Task: estimate the ML-r2SCAN+U result for GeHf2O6W in P1 (at 300 K).
Answer: four-phonon share of heat-carrying phonon scattering in per cent 5.1

Q: What does ML-r²SCAN give for BaZnNb2O7 in P21/c (at 300 K)?
A: The four-phonon share of heat-carrying phonon scattering in per cent is 9.

Task: estimate the ML-r²SCAN result for GeO13Te6 in R-3 (at 300 K).
Answer: four-phonon share of heat-carrying phonon scattering in per cent 7

Task: estimate the ML-r²SCAN result for Hf2O6Pb in Pbcn (at 300 K).
Answer: four-phonon share of heat-carrying phonon scattering in per cent 4.2

Q: What does ML-r²SCAN give for Ba2CBi in F222 (at 300 K)?
A: The four-phonon share of heat-carrying phonon scattering in per cent is 12.

Task: estimate the ML-r2SCAN+rVV10 result for NiSe3Sn in C2/m (at 300 K).
Answer: four-phonon share of heat-carrying phonon scattering in per cent 13

Q: What does ML-r2SCAN+rVV10 give for S2SeSiSn in C2/m (at 300 K)?
A: The four-phonon share of heat-carrying phonon scattering in per cent is 15.

Q: What does ML-r²SCAN give for Tb2Ti2O7 in Fd-3m (at 300 K)?
A: The four-phonon share of heat-carrying phonon scattering in per cent is 27.